| formula | symmetry | method | Drude plasma energy ħΩ_p [eV] |
|---|---|---|---|
| Fe3CoRh4 | #47 | ML-r2SCAN | 5.02 |